Rough figures, taken from calculations and perturbed at random

{"formula": "β-Ga2O3", "case": "nearest-neighbor pair of Ti on the Ga site and a Ca atom occupying a Ga site", "xc": "approximate HSE06", "Fermi-level-dependent binding energy at the conduction band's bottom [eV]": -0.08}
{"formula": "4H-SiC", "case": "Si_C-Si_C pair", "xc": "approximate HSE06", "neutral binding energy [eV]": -0.03}
{"formula": "wurtzite GaN", "sg": "P63mc", "case": "1NN complex of B on the Ga sublattice with a single N interstitial", "xc": "approximate HSE06", "complex binding energy with E_F at the conduction band's bottom [eV]": 1.64}
{"formula": "monoclinic HfO2", "sg": "P21/c", "case": "N at an O site paired with a missing O atom", "xc": "approximate HSE06", "remark": "the host may rearrange around N_O–v_O(+7); N_O–v_O(+7) may not be converged; N_O–v_O(+6) may not be converged", "+7/+6 level relative to the VBM [eV]": 0.07}
{"formula": "α-quartz SiO2", "case": "sulfur at an oxygen site", "xc": "approximate HSE06", "thermodynamic +1/0 level above the valence band [eV]": 1.75}
{"formula": "bulk 2H-MoS2", "case": "nearest-neighbor pair of a H_i interstitial and a V_S vacancy", "xc": "approximate HSE06", "+1/0 charge-state transition energy above the VBM [eV]": 0.34}
{"formula": "Al2O3", "sg": "R-3c", "case": "Cl migration by the vacancy mechanism, corundum, on O's site, paired with a vacancy of O, charge +3", "xc": "approximate r2SCAN", "energy barrier for diffusion (excluding formation) (in all three dimensions) [eV]": 2.45}